Rough figures, taken from calculations and perturbed at random.

The approximate r2SCAN result for the E(Si site, 2nd atomic layer of Si) − E(main interface site) of Bi in place of Si at the interface of GaP on Si(001) (1.69×10¹⁴ per cm²) is about -0.02 eV.
For La migration by the interstitial mechanism in HfZrO4 (Pc, ordered ferroelectric, charge +3) (remark: r2SCAN's barrier changed by -0.43 eV from the smaller supercell to the larger, so it may not be converged in the cell's size; In r2SCAN a form with the displaced host atom further from the guest, or the host further rearranged, lies up to 0.4 eV below the lowest compact form; The r2SCAN search in 96 sites also met a path whose top is at only about 2.9 eV; The lowest form's or the saddle's largest moves, in the smaller cell and then in HSE06, add up to over 0.8 Å, so HSE06's value is less sure), the migration barrier along [0 0 1] at the approximate r2SCAN level of theory is 3.58 eV.
For Na as an interstitial at the interface of Ge on Si0.25Ge0.75(001) (0.79×10¹⁴ per cm²) (remark: the alloy is an ordered stand-in), the approximate r2SCAN energy to transfer the dopant from the Si0.25Ge0.75 interior to the interface is -0.1 eV.
Modelling the Ca_Al–C_N center in AlN (remark: C_N–Ca_Al(+4) may not be converged) with approximate HSE06, one finds that the metastable E(+4/+3) - E_VBM is about 1.28 eV.
The approximate r2SCAN result for the three-dimensional migration energy of Fe_i diffusion in MgO (q=+2, unpaired electrons: 4) is 0.01 eV.
Our approximate r2SCAN estimate of the Q (diffusion) for diffusion of Nb-site Re via Nb vacancies in Nb is about 4.74 eV.
This section concerns the O_i–Sc_Si center in 4H-SiC (remark: at or just beyond a band edge in HSE06), whose E_CBM - E(+2/+1) in approximate HSE06 is about 3.41 eV.
Our approximate r2SCAN with HSE06 band edges estimate of the barrier height ΦBn for TiAl2/4H-SiC(0001) (remark: this method failed its lab check) is about 1.27 eV.
The approximate HSE06 value of the pair binding energy for neutral pair from neutral constituents (energy cost of separating the pair) for the Zn_Al–S_N center in AlN is 5.38 eV.
Note on Mo_i diffusion in 3C-SiC (F-43m, No. 216, q=0): three-dimensional migration energy with approximate HSE06 is about 2.52 eV.
In approximate r2SCAN, the grain-boundary segregation free energy ΔG_seg associated with the Nb impurity in Au at T = 500 K is about 0.03 eV.
Based on approximate r2SCAN, the ΔE vs. main interface site (Si site, Si0.5Ge0.5 atomic layer 1) for the Si0.5Ge0.5/Ge(001) heterojunction with an interfacial Ge or Si atom replaced by Zn (1.55×10¹⁴ cm⁻²) (remark: the alloy is an ordered stand-in) is estimated at 0.13 eV.
Modelling the Si_C–P_C center in 4H-SiC with approximate r2SCAN, one finds that the pair binding energy for (P_C–Si_C)^{•} formed from P_C^{•} + Si_C^{×} (energy cost of separating the pair) is 0.47 eV.
For the a-Ti0.50Si0.50/Si contact with Si-site P in the film (wide sample #5, site #19, neighbors 7 × Ti, 2 × Si), the E_seg relative to the bulk expected from approximate HSE06 (VASP, unrelaxed, datasets: semicore) is -0.9 eV.
The highest transition-state energy among solute hops for diffusion of O-site C via O vacancies in wurtzite BeO (P63mc, No. 186, q=-2) (remark: At the highest saddle the closed shell isn't the lowest electronic state), according to approximate HSE06, is 5.51 eV.
